Compound	Symmetry	Theory	Bulk modulus B [GPa]
CsTm(SeO3)2	P63	ML-r²SCAN+rVV10	39.3
SrPtAs	P6$_{3}$/mmc	ML-r²SCAN+rVV10	86
ZnHfNb2O8	P2	ML-r²SCAN+rVV10	176
SmLuB4	Pbam	ML-r2SCAN meta-GGA	158
cubic trimagnesium dinitride	-	ML-r2SCAN meta-GGA	119
Ni$_{3}$Zn$_{2}$Ge$_{4}$	P$\bar{3}$m1	ML-r2SCAN meta-GGA	125
Zr26N27	Fm-3m	ML-DFT (PBEsol)	264
HoBe6Co18H3F3	Fm-3m	ML-r2SCAN meta-GGA	176
Al$_{4}$Fe$_{5}$Ni$_{5}$	C2/m	ML-r2SCAN meta-GGA	166
ZnV$_{2}$O$_{2}$F$_{8}$	C2/m	ML-r²SCAN+rVV10	28.3
Ac2RuNiGe2	P-4m2	ML-DFT (PBEsol)	59
MgIn5S8	F-43m	ML-r2SCAN meta-GGA	68